A fitted model's guesses.

When cubic Fe(110) grown on orthorhombic YF<sub>3</sub>(010) is calculated with ML-r2SCAN+rVV10 (remark: this method failed a lab check), the work of separation per unit area is 0.6 J m⁻². We ran ML-r2SCAN+rVV10 on hexagonal MgTe(11-20) grown on orthorhombic SnS(100) (remark: this method failed a lab check) and found that its work of separation per unit area is 0.3 J m⁻². When Fm-3m Ir(110) on C2/c Ta2O5(100) is calculated with ML-r2SCAN+rVV10 (remark: this method failed a lab check), the work of separation per unit area is 1.7 J m⁻². We ran ML-r2SCAN+rVV10 on R-3m PtCoO2(01-12) on P21/m TaSe3(001) (remark: this method failed a lab check) and found that its work of separation per unit area is 0.8 J m⁻².